Provenance: each value below was estimated by a machine-learned model emulating the named method, and none was calculated or measured. Some random noise has been added.

When P on the Si sublattice at the interface of TiIr on Si(001) (remark: an idealized interface) is treated with ML-r2SCAN, the segregation energy (minimum dopant energy over interface sites minus its energy within the semiconductor) is about -0.59 eV.
Applied to the Zn-on-Si substitution in the interfacial region of Hf5Ge3/SiGe(001) (remark: an idealized interface), ML-r2SCAN gives the segregation energy (minimum dopant energy over interface sites minus its energy within the semiconductor) as -1.7 eV.
With ML-r2SCAN, the segregation energy (final minus initial energy as the dopant leaves the semiconductor interior for the best interface site) for In on a host lattice site placed at the CuSe2-on-Ge(111) interface (remark: an idealized interface) is -0.9 eV.
According to ML-r2SCAN, the segregation energy per atom (most stable interface position minus a position inside the semiconductor) for the OsO2/SiGe(001) heterointerface hosting an interstitial Au atom (remark: an idealized interface) equals -3.0 eV.
In ML-r2SCAN, the segregation energy (negative when the best interface site is more stable than a site inside the semiconductor) associated with Be occupying one Si site at the interface between Co and SiGe(110) (remark: an idealized interface) is about -1.2 eV.
We consider one N atom in place of a host Ge atom at the junction of Hf2Cu and Ge(001) (remark: an idealized interface), for which the ML-r2SCAN dopant segregation energy (best interface site relative to the semiconductor interior, negative if the interface is preferred) is -4.59 eV.
For the Cl_i defect sitting between the Cu film and the Si(001) surface (remark: an idealized interface), the bulk-to-interface segregation energy at the ML-r2SCAN level of theory is -1.8 eV.
In this work, the interfacial dopant segregation energy for substitutional B at the interface between amorphous Al2O3 and Si3Ge(001) (remark: an idealized interface; a learned potential made the glass) at the ML-r2SCAN level is -0.46 eV.
Applied to the Cl_i defect at the interface of VRh on Si(001) (remark: an idealized interface), ML-r2SCAN gives the segregation energy (negative when the best interface site is more stable than a site inside the semiconductor) as -2.59 eV.
The short answer is that the ML-r2SCAN segregation energy for a single Ti interstitial in the interfacial region of Mo3Si/Ge(110) (remark: an idealized interface) is -2.7 eV.
Result for an extra Zr atom between lattice sites at the SiGe(110) face beneath a layer of NbGe2 (CrSi2 type) (remark: an idealized interface), ML-r2SCAN level, interfacial dopant segregation energy: -3.0 eV.
ML-r2SCAN predicts the segregation energy (best interface site versus semiconductor bulk, negative values favour pile-up) for a substitutional Se atom located at the Si(111)/ZrIr3 (relaxed from COD 1523584) boundary (remark: an idealized interface) to be -2.08 eV.
ML-r2SCAN puts the segregation energy (negative when the best interface site is more stable than a site inside the semiconductor) for In at a site normally held by Si sitting between the Ga film and the Si(110) surface (remark: an idealized interface) at -0.9 eV.
For the O interstitial at the junction of ScSi (CrB type) and Si(111) (remark: an idealized interface), ML-r2SCAN gives the best-site segregation energy (interface minus semiconductor interior) as -0.92 eV.
For interstitial Ta located at the Si(111)/V3Ge boundary (remark: an idealized interface), we find the ML-r2SCAN interface segregation energy to be about -2.05 eV.
The ML-r2SCAN functional places the interface segregation energy for interstitial Sc at the interface of Si(110) with an overlayer of Ti3Cu4 (remark: an idealized interface) at -2.9 eV.
If ML-r2SCAN is used for As on a host lattice site at the interface that Si(001) forms with amorphous Ho2Si2O7 (remark: an idealized interface; a learned potential made the glass), the resulting bulk-to-interface segregation energy is -0.7 eV.
